Estimates, from a fitted model

Columns: ML-estimated Debye temperature [K]; ML-estimated shear modulus [GPa]
Ni3Cd: 320 52
InAuS2: 180 17
NaCrP2O7: 550 47
I4/mmm HfSnAg2: 200 34
P63/mmc Pb0.5Sn0.5: 130 15
Nb4Pt3S16: 250 26
O1.08N0.27Ni0.71As0.94: 340 39
Zr5NiBi3: 260 54
ScV2In4: 310 55
Mg3SbAs: 290 23
CdNi2P: 300 49
Mn2.15B2Ir1.7Rh3.3: 320 90
SrTeS3: 230 18
K2HoAgS3: 240 21
ErFSn: 230 29
CeNbP3: 350 59